KNaZrO4 (Cmcm) was studied in ML-r2SCAN and r2SCAN+rVV10, where its static dielectric constant κ equals 9.8.
Within ML-PBE0, tetragonal Hf2Sr3O7 (#139) is found to have a static dielectric constant κ of 47.7.
Mg6NiFeO8 (I4/mmm) was studied in ML-r2SCAN, with HSE06's ε∞, where its static dielectric constant κ equals 10.7.
tetragonal RaCl2F8 (#82) was studied in ML-r²SCAN, where its static dielectric constant κ equals 7.6.
Within ML-r²SCAN, Ga6O3N4 (P63/mmc) is found to have a static dielectric constant κ of 10.9.
CsLuSi4Te10 (I-4) was studied in ML-r²SCAN, where its static dielectric constant κ equals 8.5.
Within ML-r²SCAN, CdZn3Si4As8 (P-4) is found to have a static dielectric constant κ of 12.8.
orthorhombic Nb2MgO6 (#20) was studied in ML-r2SCAN and HSE06, where its static dielectric constant κ equals 37.3.
Within ML-r2SCAN and r2SCAN+rVV10, monoclinic ZrInSbO6 (#4) is found to have a static dielectric constant κ of 15.5.
monoclinic BiGaNa12As6 (#12) was studied in ML-r²SCAN, where its static dielectric constant κ equals 16.2.
Within ML-r²SCAN, orthorhombic NbAlO4 (#60) is found to have a static dielectric constant κ of 47.1.
Within ML-r2SCAN+U and HSE06, tetragonal MoAlTiZrO6 (#83) is found to have a static dielectric constant κ of 17.9.
BeGa2GeP4 (I-42m) was studied in ML-r2SCAN and r2SCAN+rVV10, where its static dielectric constant κ equals 11.2.
triclinic GaMn2Tl5F12 (#2) was studied in ML-r2SCAN+U, with HSE06's ε∞, where its static dielectric constant κ equals 20.8.
Within ML-r2SCANh, orthorhombic Pb2Nb2Ti5O17 (#59) is found to have a static dielectric constant κ of 58.3.
monoclinic NbTiCuO5 (#4) was studied in ML-r²SCAN, where its static dielectric constant κ equals 21.4.